Machine-learning estimates, not calculations

Migration of interstitial Nb in Si [Fd-3m] (diamond-cubic, charge +1) was studied in ML-predicted HSE06, where its energy barrier for diffusion (excluding formation) equals 2.04 eV.